## non-crystalline 39WO3–37HfO2–24ZrO2 (mol%)
ML-r²SCAN with HSE06's shift results
remark: a learned potential made the glass; this method failed a lab check
estimated optical band gap (Tauc): 4.18 eV

## VCu7 (Fm-3m)
ML-PBEsol results
electron-phonon resistivity at 300 K: 20.6 μΩ-cm

## Sr2Zr2Ti6Zn3Pd2 (P1)
ML-r2SCAN results
estimated bandgap energy: 0.00 eV

## non-crystalline 52.1SiO2–32.3CaO–11.5MgO–4.2Na2O (mol%)
ML-r2SCAN results
remark: a learned potential made the glass
DC dielectric constant: 7.9

## SiAlON glass (31.1 at.% Si, 5.1 at.% Al, 51.7 at.% O and 12.1 at.% N)
an ML model of a learned potential results
mass density: 2.46 g/cm3

## hexagonal Be(0001) deposited on monoclinic ScTaO4(010)
ML-r²SCAN+rVV10 with HSE06 band edges results
remark: this method failed a lab check
Schottky barrier to the conduction band: 1.36 eV

## AlAs0.1875P0.3125Sb0.5–GaSb heterointerface, pseudomorphic on InP(001)
ML-HSE06+SOC results
remark: this method failed a lab check
VBO (AlAs0.1875P0.3125Sb0.5 − GaSb): -0.99 eV

## a-Al2O3 with a Fe3Cr overlayer
ML-r2SCAN results
remark: a learned potential made the glass; this method failed a lab check
effective work function: 4.30 eV

## Ge2TaO6 (P21/c), vacancy-mediated Ge self-diffusion, ion charge: 1, path: the easiest
ML-r²SCAN on a learned potential's paths results
diffusion energy barrier: 1.67 eV

## α-Al(110) deposited on rock-salt LiF(100), coincidence cell 2
ML-r²SCAN+rVV10 results
remark: this method failed a lab check
ideal work of separation (W_sep): 0.22 J m⁻²

## Mg2MnAl (I4/mmm)
ML-r2SCAN results
mean linear CTE at 300 K: 18.9 ×10⁻⁶ K⁻¹

## Ti3TaC3Sb2 (P21/m), (001) surface
ML-r2SCAN results
work function Φ: 4.79 eV